To the reader: each result here is what a machine-learned model estimates the named functional would give, not a calculation or measurement. Some random noise has been added.

What does ML-predicted HSE06 give for the total binding energy (fully separated minus clustered, neutral charge states throughout) of the B2NV complex in Ge? about 2.2 eV.
This section concerns Cu on Si's site next to S on Si's site in diamond cubic Si (Fd-3m), whose binding energy for neutral pair from neutral constituents (energy cost of separating the pair) in ML-predicted HSE06 is 2.5 eV.
Using ML-predicted HSE06, we find that the pairing energy (neutral defects, positive = bound) for interstitial Hf next to interstitial N in diamond-cubic Ge (Fd-3m) is 2.38 eV.
Within ML-predicted HSE06, the interstitial binding energy (relative to the existing neutral cluster and a distant neutral interstitial, positive if bound) for interstitial nickel held at the vacancy-dopant cluster Al4V in diamond-cubic Ge (Fd-3m) comes to 1.7 eV.
The table lists the ML-predicted HSE06 pairing energy (positive = bound) for neutral defects for a defect pair of Br at the Ge position and F at the Ge position (BrGe–FGe) in zinc-blende SiGe (F-43m, ordered alloy phase) as about 2.2 eV.
The ML-predicted HSE06 prediction for the binding energy of the complex for neutral defects (energy released on pairing) of a Mo–B defect pair (Mo<sub>Si</sub>–B<sub>i</sub>) in silicon (Si) is 2.63 eV.
